Sc₃Al₂Cr₃Fe₂Cu₂O₁₆ (P1, No. 1); ML-r2SCAN; mean electron effective mass: 13.6 m_e
ordered AlSe₀.₇₅S₀.₂₅ (P6₃mc, No. 186); ML-r2SCAN+rVV10; formation energy: -0.88 eV/atom
amorphous Hf66Mo34 oxide; ML-r2SCAN+rVV10 (remark: a learned potential made the glass); formation energy: -3.17 eV/atom
GaSnTaS₅ (P3̄, No. 147); ML-r2SCAN+rVV10; plasma frequency: 0.98 eV
Zr₂MgFe₃(0001) surface (R3̄m, No. 166); ML-RPBE; adsorption energy of C by RPBE: 0.98 eV
PbTiS₃ (Pnma, No. 62), T/K = 300; ML-r2SCAN+rVV10; isotopically pure lattice thermal conductivity: 1.26 W/(m K)
HfW3 (Fm-3m), W migration by the vacancy mechanism, path: the easiest; ML-r2SCAN on a learned potential's paths; migration barrier: 2.57 eV
CaMnSiS₄ (P2₁, No. 4); ML-r2SCANh (remark: without LO-TO splitting); highest zone-center phonon frequency: 568 cm-1